Estimates from a network trained on simulations for real and hypothetical materials

Ca2Rh2GaGe3 in Cm, monoclinic was studied in ML-r²SCAN, where its C_abs/V of a small sphere in water (400–700 nm) equals 20.8 μm²/μm³. Within ML-r²SCAN, V4Ni6Mo2Ru5Pt6 in P-4, tetragonal is found to have a C_abs/V of a small sphere in water (400–700 nm) of 7.09 μm²/μm³. Within ML-r²SCAN, Mg3Zn2Si3 in Cmcm is found to have a C_abs/V of a small sphere in water (400–700 nm) of 7.89 μm²/μm³. Ba2Mg5Sc12 in P-3m1, trigonal was studied in ML-r²SCAN, where its C_abs/V of a small sphere in water (400–700 nm) equals 23.9 μm²/μm³. Within ML-r²SCAN, InRh2Sn in Fm-3m, cubic is found to have a C_abs/V of a small sphere in water (400–700 nm) of 17.8 μm²/μm³. CaAu2Bi2 in I4/mmm, tetragonal was studied in ML-r²SCAN+rVV10, where its C_abs/V of a small sphere in water (400–700 nm) equals 15.8 μm²/μm³. Within ML-r²SCAN, ScTaCoRu in P4mm, tetragonal is found to have a C_abs/V of a small sphere in water (400–700 nm) of 9.00 μm²/μm³. FeNi6Zr in P4/mmm, tetragonal was studied in ML-r²SCAN, where its C_abs/V of a small sphere in water (400–700 nm) equals 10.5 μm²/μm³. Sn3Mo in Pmmn was studied in ML-r²SCAN, where its C_abs/V of a small sphere in water (400–700 nm) equals 7.97 μm²/μm³. SrNiRhPd in F-43m was studied in ML-r²SCAN, where its C_abs/V of a small sphere in water (400–700 nm) equals 19.6 μm²/μm³. Within ML-r²SCAN, AlRh6GeAs3 in R3m is found to have a C_abs/V of a small sphere in water (400–700 nm) of 12.7 μm²/μm³. Ba2MgIn3 in Cm, monoclinic was studied in ML-r²SCAN, where its C_abs/V of a small sphere in water (400–700 nm) equals 14.4 μm²/μm³.